Neural-network predictions for known or invented materials (not first-principles results):

film of monoclinic LaNbO4(010) on fluorite CaF2(110)
functional: ML-r2SCAN+rVV10
shortest interatomic distance across the interface: 2.3 Å

film of monoclinic AlNbO4(110) on cubic HfO2(111)
functional: ML-r2SCAN+rVV10
shortest interatomic distance across the interface: 1.9 Å

film of bcc Li(100) on rhombohedral Bi3Se4(0001)
functional: ML-r2SCAN+rVV10
shortest interatomic distance across the interface: 2.4 Å

film of cubic SrMg(100) on cubic BaZrO3(100)
functional: ML-r2SCAN+rVV10
shortest interatomic distance across the interface: 2.1 Å

film of cubic Ge(110) on tetragonal ZnSnAs2(110)
functional: ML-r2SCAN+rVV10
shortest interatomic distance across the interface: 2.4 Å

film of cubic antiperovskite Ca3PN(100) on trigonal BeF2(10-10)
functional: ML-r2SCAN+rVV10
shortest interatomic distance across the interface: 1.6 Å

film of hexagonal K3Sb(10-10) on bcc W(110), coincidence cell 2
functional: ML-r2SCAN+rVV10
shortest interatomic distance across the interface: 2.8 Å

I4/mmm Ba2ZrO4(001) on P42/mnm SnO2(100)
functional: ML-r2SCAN+rVV10
shortest interatomic distance across the interface: 2.8 Å

Fm-3m Pt(111) on Pn-3m SiC2N4(100)
functional: ML-r2SCAN+rVV10
shortest interatomic distance across the interface: 2.0 Å

P-62m Pd2Si(0001) on F-43m GaAs(111)B
functional: ML-r2SCAN+rVV10
shortest interatomic distance across the interface: 2.4 Å

film of tetragonal ZrO2(100) on tetragonal CuInSe2(110)
functional: ML-r2SCAN+rVV10
shortest interatomic distance across the interface: 2.0 Å

film of body-centered tetragonal In(101) on layered antiperovskite Na4OI2(001)
functional: ML-r2SCAN+rVV10
shortest interatomic distance across the interface: 3.5 Å